Estimates, from a fitted model

Each compound, then its ML-estimated refractive index
RbGaZrO₄ is 1.78
Na₂BH₄IS₄ is 1.83
LiSeO₃F is 1.53
Al0.22In0.78P is 3.03
Sr2NiAs0.25P1.75O8 is 1.67
Cs6GeSeO8 is 1.68
H₄O₆ is 1.52
Sn₀.₁₅Te₀.₀₆Pb₀.₉₄O₀.₈₅ is 3.06
MgGaPO₅ is 1.62
orthorhombic Sm₈CrO₁₃Cl (Cmc2₁, #36) is 2.03
CsBaBr₃ is 1.70
Tm₃Fe₅O₁₂ is 2.21
ZnY₂O₄ is 1.90
Ba3Ca6Zr3Fe2N12 is 2.62
TiSb₂O₇ is 2.12
Na3CuAs2H6BrO13 is 1.62
Cs2Mg3Bi4Br20 is 2.02
Fe2SiNi3O8 is 2.21
NaBGe₃O₈ is 1.70
AlS is 2.48
SrLiF3 is 1.47
Sb0.29Bi0.71SeI is 3.65
CoP₂(H₄O₃)₆ is 1.49
HoErMg₄Sn₂O₁₁ is 1.88